Estimates, from a fitted model

# ML-estimated energy of formation [eV/atom]; ML-estimated highest phonon frequency [cm⁻¹]; ML-estimated Debye θ [kelvin]; ML-estimated average atomic volume [Å³]
Zn2.76W10.24: 0.07 262 370 15.51
LiNdF4: -4.04 446 370 12.46
GeNCl: -0.55 879 300 19.30
TiTlNi2 (Fm-3m, No. 225): -0.18 219 240 14.43
FeAg2GeS4: -0.42 381 240 21.2
TiNi2: -0.37 334 440 12.41
EuAgSnO4: -2.13 671 320 14.03
CuH6WO7: -1.30 3281 360 9.41
Ti4N3: -1.68 607 720 10.80
Al2SiS4F2: -1.88 737 380 18.56
Ga4Se5: -0.84 295 230 24.6
TaSn3: -0.10 190 220 22.9
Fe3MoN4: -0.25 730 460 10.81
CaCrH4O6 (C2/c, No. 15): -1.68 2497 380 10.63
RbK5S6: -1.13 447 220 31.7
Co0.2Rh0.8S0.89: -0.50 401 370 15.36